Machine-learning estimates for known or invented materials (not simulated directly):

ML-r2SCAN+rVV10 run on Bi2AlSb3O12 in P4_2/m, #84 finished: estimated band gap = 2.83 eV